Estimated by a model fitted to DFT

P-3m1 SiTe2(0001) on Pm-3m TmIn3(111)
functional: surrogate r2SCAN+rVV10
W_sep: 1.08 J m⁻²

P-6m2 TaN(11-20) on C2/m Hf2Te(001)
functional: surrogate r2SCAN+rVV10
W_sep: 2.22 J m⁻²

Fm-3m ScSe(100) on Pm-3m TiRu(110)
functional: surrogate r2SCAN+rVV10
W_sep: 2.08 J m⁻²

F-43m ZnSe(111)A on P-3m1 SrZn2P2(0001)
functional: surrogate r2SCAN+rVV10
W_sep: 0.88 J m⁻²

I4/mmm In(101) on Pnma LaAsTe(001)
functional: surrogate r2SCAN+rVV10
remark: this method failed a lab check: work of separation
W_sep: 0.85 J m⁻²

P63/mmc NiAs(10-10) on Fm-3m Al(111)
functional: surrogate r2SCAN+rVV10
W_sep: 1.58 J m⁻²

I4/mcm Zr2Si(101) on Fm-3m Mg2Sn(111)
functional: surrogate r2SCAN+rVV10
remark: this method failed a lab check: work of separation
W_sep: 1.83 J m⁻²

CuAu(101) bonded to BeAl2O4(100)
functional: surrogate r2SCAN+rVV10
remark: this method failed a lab check: a work of adhesion's change between two substrates
W_sep: 1.34 J m⁻²

Fm-3m CaSe(100) on Pnma ThS2(100)
functional: surrogate r2SCAN+rVV10
W_sep: 0.34 J m⁻²

Cmcm BaPdS2(110) on P6/mmm Li3N(11-20)
functional: surrogate r2SCAN+rVV10
W_sep: 1.2 J m⁻²

Pmmn Cu3Al(021) on P-6m2 NbN(10-10)
functional: surrogate r2SCAN+rVV10
W_sep: 1.84 J m⁻²

Fd-3m LaRu2(110) on Pna21 CdP2(100)
functional: surrogate r2SCAN+rVV10
remark: this method failed a lab check: work of separation
W_sep: 1.96 J m⁻²

Pca21 ZrO2(110) on P42/nmc HfO2(001)
functional: surrogate r2SCAN+rVV10
W_sep: 2.25 J m⁻²

Fm-3m Pt(111) on P3121 AlAsO4(01-12)
functional: surrogate r2SCAN+rVV10
remark: this method failed a lab check: work of separation
W_sep: 1.47 J m⁻²

P6422 TaSi2(10-11) on P6222 TaGe2(10-11)
functional: surrogate r2SCAN+rVV10
W_sep: 3.94 J m⁻²

P4/nmm AcOBr(001) on R-3c IrF3(10-11)
functional: surrogate r2SCAN+rVV10
W_sep: 0.65 J m⁻²

Pa-3 PtP2(100) on P63/mmc MgMoN2(10-12)
functional: surrogate r2SCAN+rVV10
W_sep: 2.12 J m⁻²

Co(0001) bonded to NaTaO3(010)
functional: surrogate r2SCAN+rVV10
remark: this method failed a lab check: a work of adhesion's change between two substrates
W_sep: 0.55 J m⁻²

Fd-3m HfW2(100) on Pm-3m TmIn3(100)
functional: surrogate r2SCAN+rVV10
W_sep: 3.56 J m⁻²

I41/amd Mo2N(101) on Fm-3m SrSe(100)
functional: surrogate r2SCAN+rVV10
remark: this method failed a lab check: work of separation
W_sep: 1.61 J m⁻²

Ca(001) on GeO2(0001) (quartz structure)
functional: surrogate r2SCAN+rVV10
remark: this method failed a lab check: a work of adhesion's change between two substrates
W_sep: 2.41 J m⁻²

I4/mcm SrS2(112) on P-421m AgYTe2(100)
functional: surrogate r2SCAN+rVV10
W_sep: 0.42 J m⁻²

Pm-3m HfIr3(111) on P4/mmm MnPt(101)
functional: surrogate r2SCAN+rVV10
W_sep: 4.84 J m⁻²

P-3m1 Co2AlSi2(11-20) on Immm LiC(101)
functional: surrogate r2SCAN+rVV10
remark: this method failed a lab check: work of separation
W_sep: 0.67 J m⁻²